Estimates, from a fitted model

# ML-estimated thermal conductivity [W/(m K)]
La2Ti2S7, 0.69
Sc0.4Yb1.6Si2O7, 3.90
Na2Si2Se5, 1.10
Ag3SbSe4, 0.435
Lu3Fe5O12, 5.8
Na5SbO5, 2.78
RbNbBr6, 0.58
DyAgSe2, 0.87
K2LiBiH6, 1.50
Ga2CuS2.625Se0.875, 2.71
BaCu1.16In0.84P2, 2.10
CuBiSe0.9Si0.1O, 0.83
YCr2Se20, 0.95
MoGeBr10, 0.72
CsCdTe2, 0.61
Cu0.68Ag0.3Cr0.92Co0.08Te2, 0.94
Eu2Si2O7, 4.99
Li2SrS2, 5.6
LiCdF3, 2.58
K2HfCdC2N4, 2.24
CuGe2, 39.3
KScTi2O6, 2.89
AgIn2O3Cl, 2.81
Sc0.96Yb0.04BO3, 17.9
SmOF (F-43m), 5.5
CsAlTe2, 1.03
NiPSe, 18.5
Yb4Ge3 (I-43d), 1.31
Cd2C, 16.7
Cu3NbS3.82Se0.18, 3.54
PtI2, 2.54
NaHoW2O8 (C2/c), 2.72